Estimates, from a fitted model

compound | ML-estimated E_g [eV]
Rb0.9K2.1BS3 (P2_1/c, no. 14) = 3.52
KNa2As (Fm-3m) = 1.09
Ba3Sb2I2O13 = 3.81
ErMnAsO = 0.94
I4Cl2O5 = 2.42
CoCuC4O4 = 2.88
Ba0.94Mg0.06Cu2GeS2Se2 = 2.22
Tl2ZnGeTe4 = 0.74